A fitted model's guesses for known or invented materials (not first-principles results)

At the ML-r2SCAN+rVV10 level, a neutral N vacancy in SrSiN2 (Pna21) shows a change in net magnetic moment per vacancy of 1.01 Bohr magnetons.

According to ML-r²SCAN, a neutral Ru vacancy (V_Ru) in tetragonal MgRu₂Sb₂ (No. 139) has a change in net magnetic moment per vacancy of 0.00 Bohr magnetons.

According to ML-r²SCAN, a neutral S vacancy (V_S) in rhombohedral Ti₂Se₃S (No. 166) has a change in net magnetic moment per vacancy of 0.01 Bohr magnetons.

At the ML-r²SCAN level, a neutral N vacancy (V_N) in monoclinic Ti₄BN₂ (No. 12) shows a change in net magnetic moment per vacancy of 0.00 Bohr magnetons.